Rough figures, taken from calculations and perturbed at random

{"formula": "monoclinic HfO2", "sg": "P21/c", "case": "vacancy of O next to a vacancy of O", "xc": "approximate HSE06 hybrid DFT", "binding energy for V_O (q = 0) + V_O (q = 0) → (V_O–V_O) (q = 0) (positive if bound) [eV]": 0.4}
{"formula": "bixbyite In2O3", "sg": "Ia-3", "case": "H_i–Ti_In complex", "xc": "approximate HSE06 hybrid DFT", "binding energy for neutral defects (positive if bound) [eV]": -0.04}
{"formula": "ZrHfO4", "sg": "Pc", "case": "H_i–Y_Hf complex, chemically ordered alloy", "xc": "approximate HSE06 hybrid DFT", "binding energy for EF = Ev + Eg/2 (positive if bound) [eV]": 0.14}
{"formula": "α-Al2O3", "sg": "R-3c", "case": "N_O–Ge_Al complex", "xc": "approximate HSE06 hybrid DFT", "binding energy for Ge_Al (q = +1) + N_O (q = +1) → (Ge_Al–N_O) (q = +2) (positive if bound) [eV]": -0.14}
{"formula": "diamond cubic Si", "sg": "Fd-3m", "case": "Co_i–Zn_Si complex", "xc": "approximate HSE06 hybrid DFT", "binding energy for Zn_Si (q = 0) + Co_i (q = +1) → (Zn_Si–Co_i) (q = +1) (positive if bound) [eV]": 1.01}
{"formula": "wurtzite GaN", "sg": "P63mc", "case": "Li_Ga–Cd_Ga complex", "xc": "approximate HSE06 hybrid DFT", "binding energy for EF = Ev + Eg/2 (positive if bound) [eV]": -0.41}
{"formula": "rutile SnO2", "sg": "P42/mnm", "case": "Zn_Sn–Zn_Sn complex", "xc": "approximate HSE06 hybrid DFT", "remark": "the host may rearrange around Zn_Sn–Zn_Sn(+2); the host may rearrange around Zn_Sn(+2)", "binding energy for p-type limit, EF = Ev (positive if bound) [eV]": 1.35}
{"formula": "3C-GaP", "case": "Zn_Ga–Cd_Ga complex", "xc": "approximate HSE06 hybrid DFT", "binding energy for Cd_Ga (q = -1) + Zn_Ga (q = -1) + h⁺ → (Cd_Ga–Zn_Ga) (q = -1) (positive if bound) [eV]": 0}
{"formula": "cubic Sc2O3", "case": "N_O–Al_Sc complex", "xc": "approximate HSE06 hybrid DFT", "remark": "the host may rearrange around Al_Sc–N_O(+3)", "binding energy for Al_Sc (q = 0) + N_O (q = +3) → (Al_Sc–N_O) (q = +3) (positive if bound) [eV]": 0.84}
{"formula": "cubic ZnTe", "case": "V_Zn–N_Te complex", "xc": "approximate HSE06 hybrid DFT", "remark": "N_Te–v_Zn can rearrange into a lower defect", "binding energy for N_Te (q = -1) + V_Zn (q = 0) + h⁺ → (N_Te–V_Zn) (q = 0) (positive if bound) [eV]": 0.64}
{"formula": "hexagonal La2O3", "case": "V_O–Y_La complex", "xc": "approximate HSE06 hybrid DFT", "binding energy for Y_La (q = 0) + V_O (q = -2) → (Y_La–V_O) (q = -2) (positive if bound) [eV]": 0.83}
{"formula": "zinc-blende SiGe", "case": "F_i–P_Si complex, chemically ordered alloy", "xc": "approximate HSE06 hybrid DFT", "remark": "P_Si(+1) can rearrange into a lower defect; F_i can rearrange into a lower defect", "binding energy for neutral defects (positive if bound) [eV]": 1.64}
{"formula": "zinc-blende GaSb", "sg": "F-43m", "case": "Zn on Ga's site next to interstitial H", "xc": "approximate HSE06 hybrid DFT", "binding energy for neutral defects (positive if bound) [eV]": 1.54}
{"formula": "sinoite (Si2N2O)", "case": "V_N–F_O complex", "xc": "approximate HSE06 hybrid DFT", "remark": "F_O–v_N(0) can rearrange into a lower defect; F_O–v_N can rearrange into a lower defect; the host may rearrange around F_O(0); v_N(0) can rearrange into a lower defect; v_N can rearrange into a lower defect", "binding energy for neutral defects (positive if bound) [eV]": 3.01}
{"formula": "C", "sg": "Fd-3m", "case": "As on C's site next to interstitial C", "xc": "approximate HSE06 hybrid DFT", "binding energy for As_C (q = +1) + C_i (q = 0) → (As_C–C_i) (q = +1) (positive if bound) [eV]": 1.53}
{"formula": "monoclinic ZrO2", "sg": "P21/c", "case": "C on O's site next to interstitial H", "xc": "approximate HSE06 hybrid DFT", "remark": "C_O–H_i(+5) may not be converged; the host may rearrange around C_O(+4)", "binding energy for C_O (q = +4) + H_i (q = +1) → (C_O–H_i) (q = +5) (positive if bound) [eV]": 0}